Machine-learning estimates, not calculations

estimated hybrid DFT (HSE06) predicts that the carbon–gallium complex (C_O–Ga_Zn) in wurtzite ZnO (space group P6_3mc, No. 186) has a binding energy (positive if they attract) (Fermi level at the conduction band's bottom) of 1 eV.

ML-hybrid DFT (HSE06) gives a pair made of an aluminum substitutional on magnesium and vanadium in an interstitial position in rock-salt MgO a binding energy (positive if they attract) (Al_Mg(+1) + vanadium_i(0) + e⁻ → Al_Mg–vanadium_i(0)) of 0.75 eV.

ML-hybrid DFT (HSE06) gives the calcium–gallium complex (Ca_C–Ga_C) in zinc-blende SiC a binding energy (positive if they attract) (Ca_C(0) + Ga_C(0) → Ca_C–Ga_C(0)) of 1.43 eV.

ML-hybrid DFT (HSE06) gives C on O's site next to Lu on Hf's site in HfO2 (space group Pca21) a binding energy (positive if they attract) (C_O(+2) + Lu_Hf(-1) → C_O–Lu_Hf(+1)) of 0.6 eV.

ML-hybrid DFT (HSE06) predicts that the calcium–sodium complex (Ca_Al–Na_i) in α-Al2O3 has a binding energy (positive if they attract) (Ca_Al(-1) + Na_i(+1) → Ca_Al–Na_i(0)) of 0.61 eV.

ML-predicted hybrid DFT (HSE06) gives the zirconium–oxygen complex (Zr_Al–O_i) in wurtzite AlN (space group P6_3mc, No. 186) a binding energy (positive if they attract) (Zr_Al(+1) + O_i(0) → Zr_Al–O_i(+1)) of 0.61 eV.

surrogate hybrid DFT (HSE06) predicts that interstitial Cl next to interstitial Li in diamond cubic Si (space group Fd-3m) has a binding energy (positive if they attract) (between neutral defects) of 0.68 eV.

surrogate hybrid DFT (HSE06) gives the aluminum–arsenic complex (Al_Hf–As_O) in Hf1 O4 Zr1 (space group Pc, No. 7) (alloy with ordered site occupancy) a binding energy (positive if they attract) (Al_Hf(-1) + As_O(+7) → Al_Hf–As_O(+6)) of 3.53 eV.